Surrogate-model predictions

With ML-r²SCAN+rVV10, we obtain for VN(100) [Fm-3m] on Ge(110) [Fd-3m] (remark: this method failed a lab check: work of separation) a work of separation W_sep of 1.4 J m⁻².
With ML-r²SCAN+rVV10, we obtain for RuP2(010) [Pnnm] on Si3N4(10-10) [P31c] a work of separation W_sep of 2 J m⁻².
With ML-r²SCAN+rVV10, we obtain for the FeSi-structured RhSi(110)–TiN(001) interface (remark: this method has passed no lab check, and failed one on pairs that react) a work of separation W_sep of 1.7 J m⁻².
Calculations on Fd-3m LaRu2(111) on Cmcm Pd3Te2(010) with ML-r²SCAN+rVV10 yield a work of separation W_sep of 2.6 J m⁻².
Calculations on Bi2GeO5(100) [Cmc21] on Cu3TaS4(100) [P-43m] with ML-r²SCAN+rVV10 yield a work of separation W_sep of 0.6 J m⁻².
Calculations on Al(111) [Fm-3m] on HoS(100) [Fm-3m] with ML-r²SCAN+rVV10 yield a work of separation W_sep of 1.2 J m⁻².
With ML-r²SCAN+rVV10, we obtain for NbIr3(111) [Pm-3m] on GeSe(100) [Pnma] (remark: this method failed a lab check: work of separation) a work of separation W_sep of 2.1 J m⁻².
With ML-r²SCAN+rVV10, we obtain for P63/mcm Y5Ge3(0001) on Pm-3m NiAl(110) a work of separation W_sep of 2.4 J m⁻².
With ML-r²SCAN+rVV10, we obtain for LaZn(100) [Pm-3m] on Ag3Sn(001) [Pmmn] a work of separation W_sep of 2.1 J m⁻².
With ML-r²SCAN+rVV10, we obtain for Co(10-10) [P63/mmc] on Rb2P3(111) [Fmmm] (remark: this method failed a lab check: work of separation) a work of separation W_sep of 1.5 J m⁻².
Calculations on CaTiSiO5(100) [P21/c] on Na2HgO2(001) [I4/mmm] with ML-r²SCAN+rVV10 yield a work of separation W_sep of 0.5 J m⁻².
Calculations on Nb2Se(001) [C2/m] on CoAl(110) [Pm-3m] with ML-r²SCAN+rVV10 yield a work of separation W_sep of 1.8 J m⁻².
Calculations on Fm-3m Pb(110) on C2/m Ta2Te3(20-1) with ML-r²SCAN+rVV10 yield a work of separation W_sep of 0.6 J m⁻².
With ML-r²SCAN+rVV10, we obtain for P63/mmc Co(10-10) on I4/mmm ZrAl3(001) a work of separation W_sep of 3.7 J m⁻².
Calculations on Ru(10-10) [P63/mmc] on Ta4N5(100) [I4/m] with ML-r²SCAN+rVV10 yield a work of separation W_sep of 3.8 J m⁻².
With ML-r²SCAN+rVV10, we obtain for Y3Ge5(001) [Fdd2] on Mg(0001) [P63/mmc] a work of separation W_sep of 1.6 J m⁻².
Calculations on MnAl(001) [P4/mmm] on TlBiS2(10-14) [R-3m] with ML-r²SCAN+rVV10 (remark: this method failed a lab check: work of separation) yield a work of separation W_sep of 2.1 J m⁻².
With ML-r²SCAN+rVV10, we obtain for TaBO4(100) [I41/amd] on CuAlSe2(101) [I-42d] a work of separation W_sep of 0.7 J m⁻².
With ML-r²SCAN+rVV10, we obtain for the TiAl-terminated antiperovskite-structured Ti3AlN(111)–Tl(0001) interface (remark: this method has passed no lab check, and failed one on pairs that react) a work of separation W_sep of 1.8 J m⁻².
With ML-r²SCAN+rVV10, we obtain for GeTe(110) [Fm-3m] on RuSb2(010) [Pnnm] a work of separation W_sep of 0.9 J m⁻².
Calculations on P-3m1 Ag2F(10-10) on Pm-3m LaPd3(100) with ML-r²SCAN+rVV10 yield a work of separation W_sep of 2.7 J m⁻².
With ML-r²SCAN+rVV10, we obtain for RuO2(110) [P42/mnm] on TiRu(100) [Pm-3m] a work of separation W_sep of 6.5 J m⁻².
Calculations on Ra(100) [Im-3m] on KF(100) [Fm-3m] with ML-r²SCAN+rVV10 (remark: this method failed a lab check: work of separation) yield a work of separation W_sep of 0.3 J m⁻².
With ML-r²SCAN+rVV10, we obtain for RuO2(110) [P42/mnm] on Ru(0001) [P63/mmc] a work of separation W_sep of 2.7 J m⁻².